Approximate values: calculated results with some random noise added.

Q: What is the approximate DFT-HSE06 metastable (-/2-) CTL below the CBM for the complex formed by substitutional B on the Si site and substitutional Sn on the Si site in α-quartz SiO2 (P3221)? A: about 0.6 eV.
We report the approximate DFT-HSE06 metastable (4+/3+) CTL below the CBM for the complex formed by substitutional Hf on the In site and substitutional N on the O site in bixbyite In2O3 (Ia-3) (remark: Hf_In–N_O(+3) has rearranged away from the named sites) as about 2.07 eV.
With the approximate DFT-HSE06 functional, the metastable (2+/+) CTL below the CBM for the complex formed by substitutional La on the Hf site and substitutional N on the O site in HfSiO4 (I41/amd) (remark: La_Hf–N_O(+1) has rearranged away from the named sites; the host may rearrange around La_Hf–N_O(+1)) works out to about 6.16 eV.
The entry for the complex formed by substitutional S on the O site and an O vacancy in beta-Ga2O3 (C2/m) records the approximate DFT-HSE06 metastable (2+/+) CTL below the CBM as -0.22 eV.
